Predictions of a model fitted to DFT for materials that may not exist (not first-principles results).

We ran ML-r2SCAN+rVV10 on melt-quenched amorphous Al2O3-Nb2O5-B2O3-SiO2 (molar ratio 61.5:11.9:10.1:16.5) (remark: a learned potential made the glass) and found that its mean coordination of the cations is 4.55.
When melt-quenched amorphous Ga2O3-ZnO-SnO2 (molar ratio 38.9:52.8:8.3) is calculated with ML-r2SCAN+rVV10 (remark: a learned potential made the glass), the mean coordination of the cations is 4.49.
We ran ML-r2SCAN+rVV10 on amorphous Ge49As33Sn18 oxide (remark: a learned potential made the glass) and found that its mean coordination of the cations is 4.52.
We ran ML-r2SCAN+rVV10 on melt-quenched amorphous Si0.41B0.38Ti0.12Y0.09O0.76N0.67 (remark: a learned potential made the glass) and found that its mean coordination of the cations is 3.95.
We ran ML-r2SCAN+rVV10 on melt-quenched amorphous ZrO2-Al2O3-Ta2O5 (molar ratio 81:14.9:4.2) (remark: a learned potential made the glass) and found that its mean coordination of the cations is 6.05.
When melt-quenched amorphous Al2O3/La2O3-doped Y2O3 (16 mol% Al2O3 and 6 mol% La2O3) is calculated with ML-r2SCAN+rVV10 (remark: a learned potential made the glass), the mean coordination of the cations is 5.90.
We ran ML-r2SCAN+rVV10 on melt-quenched amorphous In0.44Sn0.41Zn0.15O1.63 (remark: a learned potential made the glass) and found that its mean coordination of the cations is 5.58.
We ran ML-r2SCAN+rVV10 on melt-quenched amorphous Al0.64Hf0.36O1.39N0.19 (remark: a learned potential made the glass) and found that its mean coordination of the cations is 5.11.
When melt-quenched amorphous In2O3-Ga2O3-HfO2 (molar ratio 58.3:26.9:14.8) is calculated with ML-r2SCAN+rVV10 (remark: a learned potential made the glass), the mean coordination of the cations is 5.39.
When melt-quenched amorphous Hf0.53Zr0.47O2 is calculated with ML-r2SCAN+rVV10 (remark: a learned potential made the glass), the mean coordination of the cations is 6.51.
When melt-quenched amorphous Sr0.68La0.32O0.46N0.46 is calculated with ML-r2SCAN+rVV10 (remark: a learned potential made the glass), the mean coordination of the cations is 5.00.
When amorphous Co53Zr47 oxide is calculated with ML-r2SCAN+rVV10 (remark: a learned potential made the glass), the mean coordination of the cations is 5.61.
We ran ML-r2SCAN+rVV10 on amorphous Si49La24B15Al12 oxide (remark: a learned potential made the glass) and found that its mean coordination of the cations is 4.63.
We ran ML-r2SCAN+rVV10 on amorphous In45As29W26 oxide (remark: a learned potential made the glass) and found that its mean coordination of the cations is 5.15.
When amorphous Sb84Sr16 oxynitride with 19% N is calculated with ML-r2SCAN+rVV10 (remark: a learned potential made the glass), the mean coordination of the cations is 4.95.
When melt-quenched amorphous Bi2O3-ZrO2-WO3 (molar ratio 41.8:41.1:17) is calculated with ML-r2SCAN+rVV10 (remark: a learned potential made the glass), the mean coordination of the cations is 5.60.